Calculated results with some random noise added

approximate HSE06 gives Cl on Te's site next to a vacancy of Cd in zinc-blende CdTe [F-43m] an energy of the +1/-1 transition below the conduction band bottom of 1.47 eV. approximate HSE06 gives the Fe_Ga-Mg_Ga pair in wurtzite GaN [P63mc] a CBM-referenced depth of ε(0/-1) of 2.97 eV. approximate HSE06 predicts that the V_In-H_i complex in bixbyite In2O3 (remark: the host may rearrange around v_In–H_i(+2); the host may rearrange around v_In–H_i(+1)) has a charge transition level (+2/+1) below the conduction band minimum of 2.38 eV. approximate HSE06 gives a nearest-neighbor pair of an extra, interstitial oxygen atom and fluorine replacing an oxygen atom in cubic Y2O3 (remark: F_O–O_i(-1) has rearranged away from the named sites; F_O–O_i(-2) has rearranged away from the named sites; at or just beyond a band edge in HSE06) a CBM-referenced depth of ε(-1/-2) of 0.26 eV.